ML estimates (not first-principles results)

[an ML model of a dielectric-dependent hybrid + SOC] KNbxSb1−xO3 (x = 0.5)/BaHfxTi1−xO3 (x = 0.5) heterostructure (substrate: SrTiO3(001)) (remark: this method failed a lab check): electron barrier from the first layer into the second = -0.13 eV
[an ML model of a dielectric-dependent hybrid + SOC] CaSnO3/K0.5Ag0.5TaO3 on PbTiO3(001) (remark: this method failed a lab check): electron barrier from the first layer into the second = -0.60 eV
[an ML model of a dielectric-dependent hybrid + SOC] β-(AlxGa1−x)2O3 (x = 0.375)/β-AlGaO3 heterostructure (substrate: β-Ga2O3(010)) (remark: this method failed a lab check): electron barrier from the first layer into the second = 0.31 eV
[an ML model of a dielectric-dependent hybrid + SOC] SrSnxTi1−xO3 (x = 0.5)/KTaO3 heterostructure (substrate: SrZrO3(001)) (remark: this method failed a lab check): electron barrier from the first layer into the second = -0.99 eV
[an ML model of a dielectric-dependent hybrid + SOC] β-AlxIn1−xGaO3 (x = 0.75)/β-Al1.25In0.5Ga0.25O3 heterostructure (substrate: β-Al1.25Ga0.75O3(010)) (remark: this method failed a lab check): electron barrier from the first layer into the second = -0.18 eV
[an ML model of a dielectric-dependent hybrid + SOC] SrxCa1−xSnO3 (x = 0.5)/SrHfxSn1−xO3 (x = 0.25) heterostructure (substrate: KTaO3(001)) (remark: this method failed a lab check): electron barrier from the first layer into the second = 0.88 eV
[an ML model of a dielectric-dependent hybrid + SOC] K0.5Na0.5Ta0.75Nb0.25O3/KNbO3 heterostructure (substrate: PbTiO3(001)) (remark: this method failed a lab check): electron barrier from the first layer into the second = -0.61 eV
[an ML model of a dielectric-dependent hybrid + SOC] AgTaO3/KxNa1−xSbO3 (x = 0.5) heterostructure (substrate: PrScO3(001)) (remark: this method failed a lab check): electron barrier from the first layer into the second = -2.12 eV
[an ML model of a dielectric-dependent hybrid + SOC] Ba0.5Pb0.5Hf0.75Sn0.25O3/KxAg1−xNbO3 (x = 0.5) heterostructure (substrate: SrHfO3(001)) (remark: this method failed a lab check): electron barrier from the first layer into the second = -1.83 eV
[an ML model of a dielectric-dependent hybrid + SOC] PbZrO3/LaScxIn1−xO3 (x = 0.75) heterostructure (substrate: PbSnO3(001)) (remark: this method failed a lab check): electron barrier from the first layer into the second = 2.11 eV
[an ML model of a dielectric-dependent hybrid + SOC] KTaxNb1−xO3 (x = 0.25)/La0.5Y0.5Sc0.5In0.5O3 heterostructure (substrate: Ca0.5Pb0.5HfO3(001)) (remark: this method failed a lab check): electron barrier from the first layer into the second = 3.25 eV
[an ML model of a dielectric-dependent hybrid + SOC] BaZrO3/LaxBi1−xScO3 (x = 0.5) heterostructure (substrate: NdScO3(001)) (remark: this method failed a lab check): electron barrier from the first layer into the second = -0.23 eV
[an ML model of a dielectric-dependent hybrid + SOC] La0.5Bi0.5Al0.75Sc0.25O3/LaGaO3 heterostructure (substrate: LaAl0.75In0.25O3(001)) (remark: this method failed a lab check): electron barrier from the first layer into the second = 1.11 eV
[an ML model of a dielectric-dependent hybrid + SOC] β-AlGaO3/β-(AlxGa1−x)2O3 (x = 0.75) heterostructure (substrate: β-Al0.25In0.25Ga1.5O3(010)) (remark: this method failed a lab check): electron barrier from the first layer into the second = 0.37 eV
[an ML model of a dielectric-dependent hybrid + SOC] Ba0.5Sr0.5Hf0.5Sn0.5O3/BaZrO3 heterostructure (substrate: NdScO3(001)) (remark: this method failed a lab check): electron barrier from the first layer into the second = -1.38 eV
[an ML model of a dielectric-dependent hybrid + SOC] KTaO3/LaxBi1−xScO3 (x = 0.5) heterostructure (substrate: BaSn0.5Ti0.5O3(001)) (remark: this method failed a lab check): electron barrier from the first layer into the second = 0.96 eV
[an ML model of a dielectric-dependent hybrid + SOC] NaNbO3/LaScO3 on LaAl0.75Ga0.25O3(001) (remark: this method failed a lab check): electron barrier from the first layer into the second = 2.94 eV
[an ML model of a dielectric-dependent hybrid + SOC] β-LuInO3/β-Ga2O3 heterostructure (substrate: β-Ga2O3(001)) (remark: this method failed a lab check): electron barrier from the first layer into the second = -0.32 eV
[an ML model of a dielectric-dependent hybrid + SOC] PbZrxSn1−xO3 (x = 0.75)/BaxSr1−xHfO3 (x = 0.5) heterostructure (substrate: Ba0.5Pb0.5Zr0.5Ge0.5O3(001)) (remark: this method failed a lab check): electron barrier from the first layer into the second = 1.57 eV
[an ML model of a dielectric-dependent hybrid + SOC] SrHfxTi1−xO3 (x = 0.5)/LaScO3 heterostructure (substrate: KTaO3(001)) (remark: this method failed a lab check): electron barrier from the first layer into the second = 1.69 eV
[an ML model of a dielectric-dependent hybrid + SOC] β-Al0.75In0.5Ga0.75O3/β-Al1.5In0.25Ga0.25O3 heterostructure (substrate: β-Al2O3(001)) (remark: this method failed a lab check): electron barrier from the first layer into the second = 0.98 eV
[an ML model of a dielectric-dependent hybrid + SOC] LaScO3/PbSn0.5Ti0.5O3 on KTaO3(001) (remark: this method failed a lab check): electron barrier from the first layer into the second = -2.22 eV
[an ML model of a dielectric-dependent hybrid + SOC] PbTiO3/AgNbO3 heterostructure (substrate: La0.5Bi0.5ScO3(001)) (remark: this method failed a lab check): electron barrier from the first layer into the second = -0.38 eV
[an ML model of a dielectric-dependent hybrid + SOC] β-(AlxGa1−x)2O3 (x = 0.375)/β-AlInxGa1−xO3 (x = 0.5) heterostructure (substrate: β-Al1.5In0.5O3(001)) (remark: this method failed a lab check): electron barrier from the first layer into the second = -0.49 eV
[an ML model of a dielectric-dependent hybrid + SOC] Y0.5Bi0.5ScO3/LaAl0.5Sc0.5O3 on SrTiO3(001) (remark: this method failed a lab check): electron barrier from the first layer into the second = 1.13 eV
[an ML model of a dielectric-dependent hybrid + SOC] LaxBi1−xInO3 (x = 0.5)/BaTiO3 heterostructure (substrate: La0.5Y0.5Al0.5Lu0.5O3(001)) (remark: this method failed a lab check): electron barrier from the first layer into the second = -1.41 eV
[an ML model of a dielectric-dependent hybrid + SOC] LaYO3/SrxPb1−xSnO3 (x = 0.5) heterostructure (substrate: BaSnO3(001)) (remark: this method failed a lab check): electron barrier from the first layer into the second = -3.35 eV
[an ML model of a dielectric-dependent hybrid + SOC] SrZrxGe1−xO3 (x = 0.25)/PbZrxSn1−xO3 (x = 0.75) heterostructure (substrate: NdScO3(001)) (remark: this method failed a lab check): electron barrier from the first layer into the second = -0.27 eV
[an ML model of a dielectric-dependent hybrid + SOC] β-Ga2O3/β-AlGaO3 on β-Al0.5In0.25Ga1.25O3(010) (remark: this method failed a lab check): electron barrier from the first layer into the second = 1.06 eV
[an ML model of a dielectric-dependent hybrid + SOC] BaTiO3/LaxBi1−xScO3 (x = 0.5) heterostructure (substrate: LaAl0.5Sc0.5O3(001)) (remark: this method failed a lab check): electron barrier from the first layer into the second = 1.30 eV
[an ML model of a dielectric-dependent hybrid + SOC] BaZrO3/AgSbO3 heterostructure (substrate: PrScO3(001)) (remark: this method failed a lab check): electron barrier from the first layer into the second = -3.26 eV
[an ML model of a dielectric-dependent hybrid + SOC] SrZrxHf1−xO3 (x = 0.5)/SrxPb1−xSnO3 (x = 0.5) heterostructure (substrate: SrZrO3(001)) (remark: this method failed a lab check): electron barrier from the first layer into the second = -2.12 eV